Output of a DFT surrogate for known or invented materials.

We ran ML-r²SCAN on Ca2In3Sn (001) (space group Pmm2) and found that its specific surface energy is 0.6 J m⁻².
We ran ML-HSE06 on Sn3Sc2O6 (space group I4/mmm) (remark: without LO-TO splitting) and found that its highest Γ-point phonon frequency is 677 1/cm.
We ran ML-r²SCAN on BaCu2(AsO4)2 (space group P-1) and found that its electron band mass is 19 m_0.
When LiV6O13 (space group C2/m) is calculated with ML-r2SCAN+U, the bulk elastic modulus is 125 GPa.
When Ag3NbTe2S2 (space group Cmm2) is calculated with ML-r2SCAN+rVV10, the electron band mass is 1.3 m_0.
We ran ML-r²SCAN on amorphous SiO2/HfO2 with an oxide layer of 75% Th and 25% Sr (remark: a learned potential made the glass; this method failed a lab check; the HfO2 is largely crystalline) and found that its threshold voltage shift is -0.61 V.
We ran ML-r2SCAN+rVV10 with HSE06 band edges on the HfC (100)/BP (111)B interface, coincidence cell 2 (remark: this method failed a lab check) and found that its Schottky barrier Φn is 1.3 eV.
We ran ML-r2SCAN+rVV10 on Ta24.2Hf3.8Ga1.5O70.5 glass (remark: a learned potential made the glass) and found that its Young's modulus of elasticity is 96 GPa.
When Pt5Se4 (001) on a BaZnO2 (10-10) substrate, coincidence cell 4 is calculated with ML-r2SCAN+rVV10 (remark: this method failed a lab check), the work of separation per unit area is 1.1 J m⁻².
We ran ML-HSE06+SOC on the InAs1−xPx (x = 0.9375)–GaAs1−xSbx (x = 0.9375) heterointerface, pseudomorphic on InP(001) (remark: this method failed a lab check) and found that its conduction band lineup (GaAs0.0625Sb0.9375 measured from InAs0.0625P0.9375) is 0.5 eV.
We ran ML-r2SCAN+U and HSE06 on AlWSbO6 (space group P42nm) and found that its static εr is 20.
When Ni(NO3)2 (nickelous nitrate) (space group Pa-3) is calculated with ML-r²SCAN, the electron band mass is 16 m_0.
When CoCu2F6 (space group C2/m) is calculated with ML-r²SCAN, the bulk elastic modulus is 74 GPa.
We ran ML-r2SCAN+rVV10 on Zn4O3S (102) (space group I-42m) and found that its VBM depth below vacuum is 6.2 eV.
When a neutral S vacancy in LuCdAsH2C5S3 (space group P-1) (S-rich) is calculated with ML-r2SCAN+rVV10, the energy of formation is 2.8 eV.
We ran ML-r2SCAN+rVV10 on 2L-Sb2S (remark: this method failed a lab check) and found that its separation energy per unit area is 0.38 J m⁻².
We ran ML-HSE06 on AlP4 (space group P41212) and found that its clamped-ion dielectric permittivity ε(∞) is 11.
When 2L-GaBiP2Se6 is calculated with ML-r2SCAN+rVV10 (remark: this method failed a lab check), the separation energy per unit area is 0.26 J m⁻².
We ran ML-r²SCAN on TiCoRh3 (111) (space group Fmmm) and found that its specific surface energy is 2.4 J m⁻².
We ran ML-r²SCAN on LaInTeO6 (space group P312) and found that its E_f is -2.1 eV/atom.
We ran ML-HSE06+SOC on the AlAs1−xPx (x = 0.375)–AlAs1−xSbx (x = 0.125) heterointerface, pseudomorphic on AlAs(001) (remark: this method failed a lab check) and found that its conduction band lineup (AlAs0.875Sb0.125 measured from AlAs0.625P0.375) is 0.2 eV.
When Ba17AgBi9Sb2 (space group P3121) is calculated with ML-r2SCAN+rVV10, the shear modulus is 15 GPa.
We ran ML-r²SCAN on amorphous Y44Si30Al14Sr12 oxynitride with 40% N (remark: a learned potential made the glass) and found that its estimated bandgap with tail states is 3.1 eV.
When a Mg monovacancy (V_Mg) in ordered Mg0.25Zn0.75InAsSe (space group P21) (in the growth limit that most favours this defect) is calculated with ML-r2SCAN+rVV10 with HSE06 band edges (remark: further charges may be stable), the defect formation energy E^f for a mid-gap Fermi level is 1.8 eV.
When C2/c Ta2O5(111) on P21/c Ca3WO6(001) is calculated with ML-r2SCAN+rVV10 with HSE06 band edges, the valence band lineup (Ta2O5 measured from Ca3WO6) is 0.1 eV.
We ran ML-r²SCAN on the (10-11) surface of TbPtSi (space group P-62m) and found that its specific surface energy is 1.5 J m⁻².
When CrFe2 (01-12) (space group P-3m1) is calculated with ML-r²SCAN, the work function is 4.3 eV.
We ran ML-r²SCAN on GeTeSe glass (atomic ratio Ge:Te:Se = 31:42:27) (remark: a learned potential made the glass) and found that its εs is 17.
When Na4CrAsNO2 (21-3) (space group Pm) (from the bulk band edges) is calculated with ML-HSE06, the VBM depth below vacuum is 3.5 eV.
We ran ML-r²SCAN on amorphous Al69Nb26P5 oxide (remark: a learned potential made the glass) and found that its εs is 11.
We ran ML-r2SCAN+rVV10 with HSE06 band edges on a N substitutional on Te (N_Te) in Cs2ZrTe3 (space group P21/c) (remark: further charges may be stable) and found that its (0/-1) charge transition level above the VBM is 0.2 eV.
When a Cu self-interstitial (Cu_i) in Cu2WS4 (copper tungsten sulfide) (space group P-1) (in the growth limit that most favours this defect) is calculated with ML-r2SCAN with HSE06 band edges (remark: further charges may be stable), the defect formation energy E^f for a mid-gap Fermi level is 0.6 eV.